Estimates from a network trained on simulations for known or invented materials (not first-principles results)

non-crystalline AsSbSe (atomic ratio As:Sb:Se = 23:15:62); ML-r2SCAN+rVV10 (remark: a learned potential made the glass); tensile modulus 16 GPa
non-crystalline Zn–W–In–O (30.5 at.% Zn, 7.1 at.% W, 4.2 at.% In and 58.2 at.% O); ML-r2SCAN+rVV10 (remark: a learned potential made the glass); tensile modulus 79 GPa